These calculated values have been blurred a little, so none is exact

1. monoclinic HfO2 in P21/c, In on Hf's site next to Y on Hf's site: approximate DFT-HSE06 (remark: the host may rearrange around In_Hf–Y_Hf(0)) pairing energy for neutral defects (positive = bound) 1.15 eV
2. hafnium zirconium oxide HfZrO4 in Pc, no. 7, aluminum on the zirconium site paired with a hydrogen interstitial defect, an ordered alloy: approximate DFT-HSE06 (remark: the host may rearrange around Al_Zr(+1)) pairing energy for Fermi level at the host's own trapped hole's level (positive = bound) 0.13 eV
3. α-Al2O3, gallium on the aluminum site paired with nitrogen on the oxygen site: approximate DFT-HSE06 pairing energy for Ga_Al^0 + N_O^3+ ⇌ (Ga_Al–N_O)^3+ (positive = bound) 0.48 eV
4. bixbyite In2O3 in Ia-3, Si on In's site next to interstitial H: approximate DFT-HSE06 pairing energy for neutral defects (positive = bound) -0.22 eV
5. rock-salt TiC in Fm-3m, no. 225, vacancy-assisted diffusion of substitutional nitrogen on carbon sites: approximate DFT-r2SCAN ΔEm for 3D migration 3.79 eV
6. cubic Y2O3 in Ia-3, interstitial O next to interstitial O: approximate DFT-HSE06 trap level Et − Ev (1+/0) 0.87 eV
7. 4H-SiC in P63mc, B on Si's site next to O on C's site: approximate DFT-HSE06 (remark: B_Si–O_C(-1) may not be converged; at or just beyond a band edge in HSE06) trap level Et − Ev (0/1−) 3.49 eV
8. baddeleyite (ZrO2), chlorine on the oxygen site paired with hafnium on the zirconium site: approximate DFT-HSE06 trap level Et − Ev (0/1−) 5.12 eV
9. alpha-quartz SiO2 in P3221, no. 154, carbon on the silicon site paired with magnesium on the silicon site: approximate DFT-HSE06 (remark: C_Si–Mg_Si can rearrange into a lower defect) trap level Et − Ev (0/1−) 2.68 eV
10. 2H-WSe2, chlorine on the selenium site paired with chlorine on the selenium site: approximate DFT-HSE06 pairing energy for Cl_Se^0 + Cl_Se^0 ⇌ (Cl_Se–Cl_Se)^0 (positive = bound) 0.55 eV
11. 2H-AlN, yttrium on the aluminum site paired with a nitrogen interstitial: approximate DFT-HSE06 pairing energy for Y_Al^0 + N_i^1+ ⇌ (Y_Al–N_i)^1+ (positive = bound) 0.21 eV
12. rutile SnO2 in P42/mnm, Al on Sn's site next to Al on Sn's site: approximate DFT-HSE06 pairing energy for Al_Sn^0 + Al_Sn^1+ ⇌ (Al_Sn–Al_Sn)^1+ (positive = bound) 0.56 eV